Machine-learning estimates for known or invented materials.

With ML-r2SCAN, we obtain for the (10-11) surface of Hf2MoC3 [P63/mmc] a surface energy γ of 2.85 J m⁻².
Calculations on the (010) surface of Y2Rh3Sn5 [Ibam] with ML-r2SCAN yield a surface energy γ of 0.99 J m⁻².
With ML-r2SCAN, we obtain for the (041) surface of barium aluminum gallium germanide Ba$_3$AlGa$_2$Ge$_4$ [#8] a surface energy γ of 0.55 J m⁻².
Calculations on a C$_{15}$H$_9$NO$_4$(010) slab [#2] with ML-r²SCAN+rVV10 yield a surface energy γ of 0.14 J m⁻².